Calculated results with some random noise added

Task: estimate the approximate HSE06 result for Al on Zr's site next to Y on Zr's site in HfZrO4 (Pc) (an ordered alloy) (remark: the host may rearrange around Al_Zr–Y_Zr(+1); the host may rearrange around Al_Zr(+1)).
Answer: binding energy of the +1 complex 1.1 eV

Task: estimate the approximate HSE06 result for a nearest-neighbor pair of a Zn atom occupying a Ga site and a C atom occupying a N site in wurtzite GaN (P63mc).
Answer: binding energy for all-neutral constituents 1.2 eV